Machine-learning estimates for known or invented materials

When the (111) surface of Ba2ErRuO6 (Fm-3m) is calculated with ML-DFT-r2SCAN (remark: 4f levels left out), the ionization potential (IP) is 2.71 eV.
When a Be1 Mg1 Se2(110) slab (I4̄2d, no. 122) is calculated with ML-DFT-r2SCAN, the ionization potential (IP) is 6.36 eV.
When the (01-18) surface of LiAg2GaB2O6 (R-3m) is calculated with ML-DFT-r2SCAN, the ionization potential (IP) is 5.44 eV.
We ran ML-r2SCAN+U on an As3 Fe1 O6(110) slab (Cmc2₁, no. 36) and found that its ionization potential (IP) is 6.37 eV.